Predictions of a model fitted to DFT for materials that may not exist (not simulated directly).

Calculations on a-Al₂O₃ with a Ru₃Rh metal gate, with 4.5 interfacial O atoms per nm² with ML-r²SCAN (remark: a learned potential made the glass) yield a rigid work of separation of 1.7 J/m².
Calculations on orthorhombic Pd₂B(101) on top of orthorhombic SrZnO₂(100) with ML-r²SCAN+rVV10 (remark: this method failed a lab check) yield an ideal work of separation of 1.4 J/m².
With ML-r²SCAN+rVV10, we obtain for NaSbO2 [C2/c] an electron effective mass of 0.6 m₀.
With ML-BEEF-vdW, on RPBE's structures, we obtain for a (111)-oriented L12 GaNi₃ surface an adsorption energy ΔE_H calculated with the BEEF-vdW functional of -0.6 eV.
Calculations on Ru in Ta at 400 K with ML-r²SCAN yield a Gibbs free energy of grain boundary segregation of -0.5 eV.
Calculations on C7H9FO3 [P212121] with ML-r²SCAN+rVV10 yield a formation energy from the elements of -0.5 eV/atom.
Calculations on the junction between In₀.₁₈₇₅Al₀.₅Ga₀.₃₁₂₅N and InGaN (In content 6.25%) (substrate: GaN(101̄0)) with ML-HSE06 with spin–orbit coupling (remark: this method failed a lab check) yield a valence-band offset (In₀.₁₈₇₅Al₀.₅Ga₀.₃₁₂₅N minus In₀.₀₆₂₅Ga₀.₉₃₇₅N) of -0.2 eV.
With ML-HSE06, we obtain for amorphous silicon aluminum magnesium oxide (Si₀.₈₁Al₀.₁Mg₀.₀₉O₁.₈₆) (remark: a learned potential made the glass) a predicted energy gap including band tails of 5.9 eV.
With ML-r²SCAN+rVV10, we obtain for the RuAl(110)/ML PdSe₂ junction an unrelaxed W_sep of 3.6 J/m².
Calculations on V_As in aluminum arsenide [No. 186] (in the growth environment that most promotes this defect) with ML-r²SCAN with HSE06 band edges (remark: further charges may be stable) yield a defect formation energy E^f for a mid-gap Fermi level of 3.1 eV.
Calculations on MoTi₅N₆ [No. 164] with ML-r²SCAN yield a bulk modulus B0 of 305 GPa.
With ML-HSE06, we obtain for YGaCdO₄ [No. 74] a predicted band gap Eg of 3.4 eV.
With ML-r²SCAN+U, we obtain for NiSeO₄·H₂O [No. 15] (remark: without LO-TO splitting) a highest-frequency Γ mode without LO–TO splitting of 3364 1/cm.
With ML-r²SCAN, we obtain for HfGe₂O₆ [No. 166] an optical dielectric constant calculated with r2SCAN of 4.0.
Calculations on FeSc₂MnO₆ [No. 146] with ML-r²SCAN+U and HSE06 yield a static relative permittivity of 20.
Calculations on the Au(100)/ML HfS₂ junction with ML-r²SCAN+rVV10 with HSE06 band edges (remark: this method failed a lab check) yield a barrier height ΦBn of 0.3 eV.